These calculated values have been blurred a little, so none is exact

## crystalline InGaZnO4, with Ga and Zn ordered in rows, one W atom in place of a host In atom immediately neighbouring Li substituting for Zn
approximate HSE06 results
ε(+2/+1) measured down from the conduction band edge: 0.88 eV

## HfZrO4 (Pc), Pt_i(+2), ordered ferroelectric
approximate HSE06 results
migration enthalpy (along [1 0 0]): 1.85 eV

## α-Al2O3, 1NN complex of Hf on the Al sublattice with one Hf atom in place of a host Al atom
approximate HSE06 results
complex binding energy for total charge +2: -0.56 eV

## ZrO2 (P21/c), Ca atom at an interstitial site in charge state +2, monoclinic
approximate r2SCAN results
hopping barrier for long-range diffusion (within the (-1 0 2) plane): 2.82 eV